Machine-learning estimates, not calculations

Within ML-r2SCAN+rVV10, I41md NbP(001) on P63/mmc Nb2GaC(10-10) is found to have a work of separation of 2.94 J/m².
a TiSi2(010) [Fddd]/YbSi2(11-20) stack was studied in ML-r2SCAN+rVV10, where its work of separation equals 1.82 J/m².
Within ML-r2SCAN+rVV10, a Ni3B(001)/Pd3Te2(110) stack is found to have a work of separation of 2.88 J/m².
Within ML-r2SCAN+rVV10, a PdHg(101)/Y2C(0001) stack is found to have a work of separation of 2.75 J/m².
a B(01-12)/ZnO2H2(101) stack was studied in ML-r2SCAN+rVV10, where its work of separation equals 1.91 J/m².
P6/mmm LaZn5(10-10) on Cmcm NiB(010) was studied in ML-r2SCAN+rVV10, where its work of separation equals 2.85 J/m².
Within ML-r2SCAN+rVV10, Pbam PbZrO3(001) on Pnnm FeAs2(101) is found to have a work of separation of 1.19 J/m².
Within ML-r2SCAN+rVV10, Cmcm BaZnOS(110) on Pnma CaH2(001) is found to have a work of separation of 1.41 J/m².
a TaC(100)/MgSe2(100) stack was studied in ML-r2SCAN+rVV10 (remark: this method failed a lab check: work of separation), where its work of separation equals 0.9 J/m².
a HfTe3(001)/NaI(100) stack was studied in ML-r2SCAN+rVV10 (remark: this method failed a lab check: work of separation), where its work of separation equals 0.21 J/m².
a W5Si3(101)/NaTlO2(10-14) stack was studied in ML-r2SCAN+rVV10 (remark: this method failed a lab check: work of separation), where its work of separation equals 2.24 J/m².
a t-ZrO2(100)/YN(100) stack was studied in ML-r2SCAN+rVV10, where its work of separation equals 2.09 J/m².